Estimates from a network trained on simulations for materials that may not exist.

[ML-r²SCAN+rVV10 with HSE06 band edges] Y(10-10)/monolayer MoS2 contact (remark: this method failed a lab check): Schottky barrier height for electrons = 0.64 eV
[ML-r²SCAN] Al4Cu3PS6 (R3, no. 146) (remark: without LO-TO splitting): highest phonon wavenumber at q = 0 (without LO–TO splitting) = 474 1/cm